A fitted model's guesses (not simulated directly):

When a neutral Se vacancy in Zn3Cd6Hg6Se10S5 (P-1) (Se-rich) is calculated with ML-r²SCAN+rVV10, the unrelaxed formation energy is 2.6 eV.
We ran ML-r²SCAN+rVV10 on the V(Hg)[0] defect in MgZn₂Cd₃Hg₂GeS₉ (P1̄) (at the Hg-rich extreme) and found that its unrelaxed formation energy is 1.7 eV.
When a neutral Ge vacancy in LaSc2Ge6Ru6 (I4/mmm) (Ge-rich) is calculated with ML-DFT (r2SCAN), the unrelaxed formation energy is 3.5 eV.
When the V(F)[0] defect in AgNiF₃ (R3̄) (at the F-rich extreme) is calculated with ML-DFT (r2SCAN), the unrelaxed formation energy is 4.8 eV.
When the V(P)[0] defect in Ba₃In₂P₄ (Pnnm) (at the P-rich extreme) is calculated with ML-r²SCAN+rVV10, the unrelaxed formation energy is 2.4 eV.
When the V(Au)[0] defect in Ti₆AuZn₅ (Cmmm) (at the Au-rich extreme) is calculated with ML-DFT (r2SCAN), the unrelaxed formation energy is 2.7 eV.
When the V(O)[0] defect in CuAl₃O₆ (R32) (at the O-rich extreme) is calculated with ML-DFT (r2SCAN), the unrelaxed formation energy is 3.9 eV.
We ran ML-DFT (r2SCAN) on a neutral Sc vacancy in Sc5Ge3 (P63/mcm) (Sc-rich) and found that its unrelaxed formation energy is 2.9 eV.